Surrogate-model predictions

compound, space group, system, functional, remark, result
zircon-type hafnium(IV) silicate, -, "As_i diffusion, +5 charge state", surrogate r2SCAN meta-GGA, -, migration barrier 1.73 eV
zinc-blende SiGe, "F-43m, cubic", "pair made of Si-site B and Ge-site P, long-range-ordered alloy", estimated HSE06 hybrid DFT, -, "pair binding energy (Fermi energy at mid-gap, > 0 is attractive) 0.3 eV"
quartz (silicon(IV) oxide), "P3221, trigonal", pair made of O-site F and Be at an interstitial site, ML-HSE06 hybrid DFT, -, "pair binding energy (Fermi energy at mid-gap, > 0 is attractive) 1.4 eV"
diamond cubic Si, Fd-3m, Ca on Si's site next to Ga on Si's site, surrogate HSE06 hybrid DFT, -, "pair binding energy (Ca_Si^0 + Ga_Si^- -> (Ca_Si–Ga_Si)^-, > 0 is attractive) 0.84 eV"
cadmium(II) telluride (CdTe), -, "Zr_i diffusion, +2 charge state", estimated HSE06 hybrid DFT, -, migration barrier 1.29 eV
hexagonal lanthanum(III) oxide, -, pair made of La-site Mn and Co at an interstitial site, surrogate HSE06 hybrid DFT, shallow levels aren't counted, (0/-) charge transition level above the VBM 3.72 eV
cubic yttrium(III) oxide, -, pair made of O-site Ga and O-site N, ML-estimated HSE06 hybrid DFT, -, "pair binding energy (Ga_O^0 + N_O^- -> (Ga_O–N_O)^-, > 0 is attractive) 0.79 eV"
bixbyite indium sesquioxide, -, pair made of a vacant In site and Cl at an interstitial site, ML-predicted HSE06 hybrid DFT, -, "pair binding energy (Va_In^3- + Cl_i^+ -> (Va_In–Cl_i)^2-, > 0 is attractive) 2.46 eV"
fluorite-type cobalt disilicide, -, He_i diffusion, surrogate r2SCAN meta-GGA, -, migration barrier 0.52 eV
monoclinic hafnium zirconate (HfZrO4), "Pc, monoclinic", "pair made of Zr-site Ca and Hf-site Y, long-range-ordered alloy", estimated HSE06 hybrid DFT, -, "pair binding energy (neutral pair from neutral constituents, > 0 is attractive) 0.6 eV"
beta-gallia, "C2/m, monoclinic", pair made of Ga-site Li and Cu at an interstitial site, ML-HSE06 hybrid DFT, shallow levels aren't counted, (+/0) charge transition level above the VBM 1.13 eV
ZrSiO4, I41/amd, B on Si's site next to P on Si's site, estimated HSE06 hybrid DFT, -, "pair binding energy (neutral pair from neutral constituents, > 0 is attractive) 5.19 eV"